At the ML-r²SCAN level, Mg2MnO4 (Imma) (evaluated at temperature T = 300 K) shows a median lifetime of heat-carrying phonons of 21.3 ps.

At the ML-r2SCAN+U level, SCuSi2O6 (C2/c) (at 300 K) shows a median lifetime of heat-carrying phonons of 3.80 ps.

At the ML-r²SCAN level, Ba2PdTeO6 (P-1) (at 300 K) shows a median lifetime of heat-carrying phonons of 3.91 ps.

At the ML-r²SCAN level, BaTh(VO4)2 (C2) (evaluated at temperature T = 300 K) shows a median lifetime of heat-carrying phonons of 3.71 ps.

According to ML-r2SCAN+rVV10, CsLaS2 (R-3m) (at 300 K) has a median lifetime of heat-carrying phonons of 11.8 ps.

At the ML-r2SCAN+U level, pyrochlore Tc2Bi2O7 (evaluated at temperature T = 300 K) shows a median lifetime of heat-carrying phonons of 3.09 ps.

At the ML-r2SCAN+U level, CeU7SiTe7O32 (C2) (at 300 K) shows a median lifetime of heat-carrying phonons of 9.7 ps.

According to ML-r²SCAN, AgCuGa2O4 (P-6m2) (at 300 K) has a median lifetime of heat-carrying phonons of 20.4 ps.

According to ML-r²SCAN, TcO2 (C2/m) (evaluated at temperature T = 300 K) has a median lifetime of heat-carrying phonons of 22.0 ps.

At the ML-r²SCAN level, CsBi(SO4)2 (P-1) (evaluated at temperature T = 300 K) shows a median lifetime of heat-carrying phonons of 2.16 ps.

According to ML-r²SCAN, Ra2CaAlO4F (Fmmm) (evaluated at temperature T = 300 K) has a median lifetime of heat-carrying phonons of 4.4 ps.

According to ML-r2SCAN+U, PuVReO2F5 (Fdd2) (evaluated at temperature T = 300 K) has a median lifetime of heat-carrying phonons of 8.5 ps.

At the ML-r²SCAN level, SnP2O6 (R-3) (evaluated at temperature T = 300 K) shows a median lifetime of heat-carrying phonons of 4.3 ps.

According to ML-r2SCAN+rVV10, Ba4TeSe3 (P2/c) (evaluated at temperature T = 300 K) has a median lifetime of heat-carrying phonons of 18.3 ps.

According to ML-r2SCAN+U, PtCrTaO6 (P42nm) (evaluated at temperature T = 300 K) has a median lifetime of heat-carrying phonons of 28.4 ps.

At the ML-r²SCAN level, Ba2ZrW2N6 (R-3m) (evaluated at temperature T = 300 K) shows a median lifetime of heat-carrying phonons of 6.5 ps.